Surrogate-model predictions for materials that may not exist (not first-principles results)

Crystal; Space group; Method; Refractive index in the long-wavelength limit
AuI4Rb2; P4/mmm; ML-r2SCAN+rVV10 shifted to the HSE06 gap; 2.36
Ba2O11U3; Cm; ML-r2SCAN+U shifted to the HSE06 gap; 2.01
FeNbO6Sr2; P4/mmm; ML-r2SCAN+U shifted to the HSE06 gap; 2.16
Rb3Se11SiTa2; Cc; ML-r2SCAN+rVV10 shifted to the HSE06 gap; 2.54
MgS2; Pa-3; ML-r2SCAN+rVV10 shifted to the HSE06 gap; 2.25
RbScF4; Cmcm; ML-r2SCAN shifted to the HSE06 gap; 1.423
La3NbO7; Cmmm; ML-r2SCAN shifted to the HSE06 gap; 2.08
O7Se2Zn; P-3m1; ML-r2SCAN shifted to the HSE06 gap; 1.74
B2H8Mg; I4_122; ML-r2SCAN shifted to the HSE06 gap; 1.61
Cs2O12PtSe3; P2/m; ML-r2SCAN shifted to the HSE06 gap; 1.80
Mn2AsS10; P21212; ML-r2SCAN+rVV10 shifted to the HSE06 gap; 2.67
O6Sb2Sr; Cmcm; ML-r2SCAN shifted to the HSE06 gap; 1.82
CdO6Rb2Te2; R-3m; ML-r2SCAN shifted to the HSE06 gap; 1.84
Al3B4NdO12; R32; ML-r2SCAN shifted to the HSE06 gap; 1.73
Mg3Al2S6; R3; ML-r2SCAN shifted to the HSE06 gap; 2.02
Cs2O6PbRb2Te; Pm; ML-r2SCAN shifted to the HSE06 gap; 1.84
As2Br2CaTe3; C2/m; ML-r2SCAN+rVV10 shifted to the HSE06 gap; 3.47
ordered BaRb0.5Na0.5F3; Pm; ML-r2SCAN+U shifted to the HSE06 gap; 1.463
LiCa2MnH6; P-3m1; ML-r2SCAN shifted to the HSE06 gap; 2.05
CdSe; R3m; ML-r2SCAN+rVV10 shifted to the HSE06 gap; 2.46
Cl3Ga4I17Mg2Nb; Immm; ML-r2SCAN+rVV10 shifted to the HSE06 gap; 2.11
Ca2RuSbO6; P21/m; ML-r2SCAN+U shifted to the HSE06 gap; 2.31
SbRuI6; C2; ML-r2SCAN+rVV10 shifted to the HSE06 gap; 2.95
Nb2BeGeSe4; Pccn; ML-r2SCAN shifted to the HSE06 gap; 3.81